Surrogate-model predictions

Calculations on TbMg(111) on CrSb(0001) with estimated r²SCAN+rVV10 yield a work of separation of 2.37 J/m². Calculations on CoSi(100) on MgCu2(100) with estimated r²SCAN+rVV10 yield a work of separation of 2.72 J/m².